Estimates, from a fitted model

Columns: ML-estimated elastic modulus E [GPa]; ML-estimated atomic volume [Å³/atom]; ML-estimated Debye temperature θ_D [K]; ML-estimated enthalpy of formation [eV per atom]
DyInS3, 75, 22, 262, -1.52
ZrNiMoC3, 350, 10.6, 617, -0.40
TiCoN, 380, 10.1, 679, -1.14
Ti0.82Hf0.18N (space group Fm-3m), 450, 10.0, 712, -1.81
KH12Cr3N2, 35, 10.1, 363, -0.18
Hf0.82Cr0.18, 130, 20, 210, -0.04
Yb2FeSi8, 180, 16.5, 443, -0.41
Hf3AlCN, 300, 14.6, 429, -1.17
KBiPd, 31, 30, 143, -0.40
LaHf4SiN4, 280, 14.4, 398, -1.61
Ti12SiGe3C8, 320, 12.2, 730, -0.90
Ta0.74V0.26C, 502, 10.6, 623, -0.68
V2IrS, 210, 13.9, 350, -0.69
LuCrCoC3, 260, 10.6, 482, -0.28
Fe0.9Cr0.1N0.97, 190, 10.0, 521, -0.25
TaMnTiZrNbC5, 420, 11.0, 647, -0.73